Surrogate-model predictions

Compound	Symmetry	System	Theory	Result
SiGe, ordered as zinc blende (the real alloy is random)	-	Bi_Si-V_Ge complex	surrogate HSE06	neutral complex dissociation energy 2.32 eV
rhombohedral LaAlO3	-	C on O's site next to Sn on Al's site	ML-predicted HSE06	binding energy associated with C_O(-2) + Sn_Al(+1) → C_O–Sn_Al(-1) 1.08 eV
α-Al2O3	R-3c	C_O-Li_Al pair	ML-HSE06	binding energy (positive if they attract) (between neutral defects) 5.65 eV
wurtzite GaN	-	Hf on Ga's site next to Sc on Ga's site	ML-predicted HSE06	binding energy with the Fermi level at mid-gap 0.1 eV
InGaZnO4	P2/m	Hf on In's site next to Sr on Zn's site, an ordered alloy	ML-predicted HSE06	binding energy of the complex formed via Hf_In(+1) + Sr_Zn(0) → Hf_In–Sr_Zn(+1) 0.15 eV
zinc-blende ZnSe	-	substitutional Ga on the Zn site in the first coordination shell of substitutional Cu on the Zn site	ML-predicted HSE06	energy lowering upon pairing, Cu_Zn(-1) + Ga_Zn(+1) → Cu_Zn–Ga_Zn(0) 0.48 eV
silicon	-	Pt on Si's site next to interstitial Co	estimated HSE06	pair binding energy at total charge +1 0.63 eV
HfO2	Pca21	complex of a Co interstitial and an extra, interstitial O atom	estimated HSE06	complex binding energy for total charge 0 1.13 eV
α-quartz SiO2	-	interstitial H next to interstitial N	surrogate HSE06	E_B (neutral) 5.21 eV
molybdenite (MoS2)	P63/mmc	Cu atom at an interstitial site beside an As atom occupying a Mo site	ML-HSE06	binding energy (positive if they attract) (As_Mo(-1) + Cu_i(+1) → As_Mo–Cu_i(0)) 0.82 eV
zinc-blende GaAs	F-43m	Sb at a Ga site paired with a Si atom occupying a Ga site	ML-predicted HSE06	binding energy of the complex formed via Sb_Ga(+2) + Si_Ga(+1) → Sb_Ga–Si_Ga(+3) -0.56 eV
rutile GeO2	P42/mnm	Fe in place of one Ge atom next to a vacant Ge site	surrogate HSE06	fixed-charge binding energy for Fe_Ge(+2) + v_Ge(0) → Fe_Ge–v_Ge(+2) 0.99 eV